Machine-learning estimates, not calculations

1. wurtzite GaN, Na substituting for Ga with one Li atom in an interstitial position as its nearest neighbour: ML-HSE06 (remark: shallow levels aren't counted) +1/0 ionization level above the VBM 0.21 eV
2. α-Al2O3, As_Al-V_Al complex: ML-estimated HSE06 (remark: shallow levels aren't counted) (0/-1) level measured from the valence band maximum 1.27 eV